Estimates for ideal, clean interfaces

ML-estimated r2SCAN+rVV10 run on I41/amd Sn(110) on C2/m Nb6C5(11-1) finished: interface separation energy = 2.6 J/m^2
ML-estimated r2SCAN+rVV10 run on K2PtCl6(110)/BaSnO3(110) finished: interface separation energy = 0.4 J/m^2
ML-estimated r2SCAN+rVV10 run on Rh(001) on W2C(111) (ζ-Fe2N structure) (remark: this method has passed no lab check, and failed one on pairs that react) finished: work of interfacial separation per unit area = 4.9 J/m^2
ML-estimated r2SCAN+rVV10 run on FeSi(100)/Sr3As4(010) finished: interface separation energy = 1.5 J/m^2